Predictions of a model fitted to DFT for possibly hypothetical materials (not first-principles results).

When glassy Ge18Si6Te63Se13 is calculated with ML-r2SCAN+D3 (remark: a learned potential made the glass), the predicted gap without tail states is 1.06 eV.
We ran ML-r2SCAN on glassy Si0.79Mg0.21O1.659N0.087 (remark: a learned potential made the glass) and found that its predicted gap with tail states is 4.07 eV.
We ran ML-HSE06 on amorphous As80Mg20 oxide (remark: a learned potential made the glass) and found that its predicted gap with tail states is 4.35 eV.
We ran ML-r2SCAN on glassy Si0.58Al0.42O1.172N0.412 (remark: a learned potential made the glass) and found that its predicted gap with tail states is 3.69 eV.
When amorphous Mg38S32Al16Ta14 oxynitride with 40% N is calculated with ML-HSE06 (remark: a learned potential made the glass), the predicted gap with tail states is 3.75 eV.
When glassy Si0.53La0.47O1.262N0.335 is calculated with ML-HSE06 (remark: a learned potential made the glass), the predicted gap with tail states is 4.49 eV.
When amorphous Sr39Si29Al17Ti15 oxide is calculated with ML-HSE06 (remark: a learned potential made the glass), the predicted gap with tail states is 4.92 eV.
We ran ML-r2SCAN+D3 on amorphous Ge50Sb16S34 (remark: a learned potential made the glass) and found that its predicted gap without tail states is 1.23 eV.
When glassy As24Sb11Se65 is calculated with ML-r2SCAN+D3 (remark: a learned potential made the glass), the predicted gap without tail states is 1.52 eV.
When amorphous As90Mg10 oxide is calculated with ML-HSE06 (remark: a learned potential made the glass), the predicted gap with tail states is 4.32 eV.
When glassy Sb24Si7Se45Te24 is calculated with ML-r2SCAN+D3 (remark: a learned potential made the glass), the predicted gap without tail states is 1.29 eV.
We ran ML-HSE06 on amorphous Si65Ti25Mg10 oxide (remark: a learned potential made the glass) and found that its predicted gap with tail states is 4.49 eV.
We ran ML-HSE06 on glassy As16Si7Se43Ge34 (remark: a learned potential made the glass) and found that its predicted gap without tail states is 1.87 eV.
We ran ML-HSE06 on glassy Y0.46Si0.3Ta0.24O1.305N0.39 (remark: a learned potential made the glass) and found that its predicted gap with tail states is 4.02 eV.
When glassy Si36As27Te37 is calculated with ML-r2SCAN+D3 (remark: a learned potential made the glass), the predicted gap without tail states is 1.31 eV.
We ran ML-r2SCAN+D3 on glassy Ga20Se80 (remark: a learned potential made the glass) and found that its predicted gap without tail states is 1.29 eV.
When glassy 63.9Ta2O5-27.9SiO2-8.2SrO (mol%) is calculated with ML-r2SCAN (remark: a learned potential made the glass), the predicted gap with tail states is 3.71 eV.
When glassy Ge25Ga3Se72 is calculated with ML-r2SCAN+D3 (remark: a learned potential made the glass), the predicted gap without tail states is 1.72 eV.
We ran ML-r2SCAN on glassy Si0.81Mg0.11Ta0.08O1.356N0.383 (remark: a learned potential made the glass) and found that its predicted gap with tail states is 2.97 eV.
When glassy Ge17As8S75 is calculated with ML-r2SCAN+D3 (remark: a learned potential made the glass), the predicted gap without tail states is 2.41 eV.
We ran ML-r2SCAN+D3 on glassy As70Si9Se12S9 (remark: a learned potential made the glass) and found that its predicted gap without tail states is 1.45 eV.
We ran ML-HSE06 on amorphous As43Sb27Te26Se4 (remark: a learned potential made the glass) and found that its predicted gap without tail states is 1.31 eV.
We ran ML-HSE06 on amorphous Sc48As37Ti15 oxide (remark: a learned potential made the glass) and found that its predicted gap with tail states is 4.61 eV.
When glassy Ge0.58Y0.26Ta0.16O1.347N0.402 is calculated with ML-r2SCAN (remark: a learned potential made the glass), the predicted gap with tail states is 3.04 eV.
When glassy As37Ge20Se27Te16 is calculated with ML-HSE06 (remark: a learned potential made the glass), the predicted gap without tail states is 1.68 eV.
When glassy Si0.88Ta0.12O1.277N0.522 is calculated with ML-r2SCAN (remark: a learned potential made the glass), the predicted gap with tail states is 2.50 eV.
When glassy Si13Sb9Se78 is calculated with ML-HSE06 (remark: a learned potential made the glass), the predicted gap without tail states is 2.14 eV.
We ran ML-HSE06 on glassy Ga0.85Ta0.15O1.159N0.327 (remark: a learned potential made the glass) and found that its predicted gap with tail states is 3.55 eV.
We ran ML-r2SCAN+D3 on amorphous As42Sb12S39Se7 (remark: a learned potential made the glass) and found that its predicted gap without tail states is 1.72 eV.
When glassy As43Ga14Se43 is calculated with ML-r2SCAN+D3 (remark: a learned potential made the glass), the predicted gap without tail states is 1.52 eV.
We ran ML-r2SCAN+D3 on amorphous Ge10Sb28Se62 (remark: a learned potential made the glass) and found that its predicted gap without tail states is 1.61 eV.
We ran ML-r2SCAN on glassy Si0.88Al0.09Ta0.03O1.006N0.643 (remark: a learned potential made the glass) and found that its predicted gap with tail states is 3.04 eV.